Machine-learning estimates, not calculations

Fm-3m Al(110) on P43212 Cu2S(100) was studied in ML-estimated r2SCAN+rVV10 (remark: this method failed a lab check: work of separation), where its work of interfacial separation equals 1.3 J/m². the AgIn5Se8(001) (P-42m)/Ba2ZnO3(001) (C2/c) interface was studied in ML-estimated r2SCAN+rVV10, where its work of interfacial separation equals 0.7 J/m². the Co(100) (Fm-3m)/SrCuAs(0001) (P6_3/mmc) interface was studied in ML-estimated r2SCAN+rVV10 (remark: this method failed a lab check: work of separation), where its work of interfacial separation equals 0.9 J/m². Within ML-estimated r2SCAN+rVV10, Im-3m Ta(100) on F-43m ScPtSb(110) (remark: this method failed a lab check: work of separation) is found to have a work of interfacial separation of 2.7 J/m². Within ML-estimated r2SCAN+rVV10, the Ca(111)/HfC(110) interface (remark: this method has passed no lab check, and failed one on pairs that react) is found to have a work of separation (WoS) of 3 J/m². Within ML-estimated r2SCAN+rVV10, the Pt(100) (Fm-3m)/CdTe(110) (F-43m) interface (remark: this method failed a lab check: work of separation) is found to have a work of interfacial separation of 2.1 J/m². the Hf2Te(001) (C2/m)/BaF2(111) (Fm-3m) interface was studied in ML-estimated r2SCAN+rVV10 (remark: this method failed a lab check: work of separation), where its work of interfacial separation equals 0.6 J/m². the LaYO3(100) (Pnma)/Rb2HgO2(001) (I4/mmm) interface was studied in ML-estimated r2SCAN+rVV10, where its work of interfacial separation equals 0.3 J/m². Within ML-estimated r2SCAN+rVV10, the TiW(100) (Fd-3m) [bcc (100)]/Tm(0001) (P6_3/mmc) interface is found to have a work of interfacial separation of 3.2 J/m². Within ML-estimated r2SCAN+rVV10, the MgF2(100) (P4_2/mnm)/KAuO2(011) (Pmmm) interface is found to have a work of interfacial separation of 0.7 J/m². Within ML-estimated r2SCAN+rVV10, P4/mmm PdHg(111) on Fm-3m LaN(100) (remark: this method failed a lab check: work of separation) is found to have a work of interfacial separation of 1.9 J/m². the Ti5Si3(10-10) (P6_3/mcm)/AlNbO4(110) (C2/m) interface was studied in ML-estimated r2SCAN+rVV10 (remark: this method failed a lab check: work of separation), where its work of interfacial separation equals 2.5 J/m².